Estimates, from a fitted model

Columns: ML-estimated bandgap [electron-volts]; ML-estimated formation enthalpy [eV per atom]; ML-estimated Young's modulus [GPa]; ML-estimated average volume per atom [Å³]; ML-estimated Debye temperature [kelvin]
Zn0.3Al0.7P0.93S0.07: 2.34 -0.72 119 20.1 467
Fm-3m Cs2TeCl4I2: 2.03 -1.26 17.3 36.0 126
Na2HgBi4S8: 1.23 -0.53 46.4 24.7 190
LaC6N9: 4.60 0.01 40.3 14.45 330
Al0.3B0.7P: 2.05 -0.52 242 14.14 760
TlSe0.8S0.2: 0.83 -0.30 31.5 27.8 128
I41/amd Dy0.01Er0.99V2BiO8: 2.69 -2.56 114 13.77 353
NaCoAsO4: 3.13 -1.68 76 13.01 382
TbMnS3: 1.24 -1.63 93 19.68 312
Eu2YTaO6: 1.99 -3.53 174 14.08 389
Zr0.34Cd0.66O2: 3.73 -1.77 132 12.43 397
P21/c BiFeTe: 0.09 -0.07 96 23.6 224
Mg0.9Cd0.1S: 4.43 -1.63 112 18.00 474
Ho3.2Dy0.8GaSbS9: 2.08 -1.73 82 21.7 274
(SbH4)2GeCl6: 3.61 -0.48 12.8 19.17 172
P42/mnm Sn0.86Ge0.14O2: 3.81 -1.97 267 11.43 567
Ga2SiAg2Se6: 2.33 -0.56 50 23.9 207
ReH6C4S4: 2.30 -0.01 16.4 14.13 204
BaGaSn2S6: 2.46 -1.05 50 25.0 239
MnBi0.23Y1.77Te4: 0.76 -1.17 50 31.1 189
In0.97Ga0.03As: 0.43 -0.29 71 27.7 245
Mn(AsS2)2: 1.82 -0.44 32.9 22.3 213
NaSr0.4Ca0.6As: 1.46 -1.00 65 25.7 303
BaTi0.42Zr0.58O3: 3.38 -3.58 254 13.88 511
Cs4Zn0.03Hg0.97Se4HO0.5: 1.78 -0.97 17.4 35.1 114
AgGa0.4In0.6Te2: 1.11 -0.30 42.5 31.4 167
HfGa2Se6: 1.39 -0.91 45.2 25.1 199
Rb1.54Cu0.92Ti7.08O16: 2.30 -3.03 149 12.48 504
Cs2PrNb3O10: 3.37 -2.96 125 15.69 355
P321 K3Sb1.7Bi0.3Cl9: 2.71 -1.51 18.4 30.6 174
Lu3TaC5N10: 3.31 -0.76 93 15.11 332
Cd2SeO4: 3.84 -1.25 58 14.74 258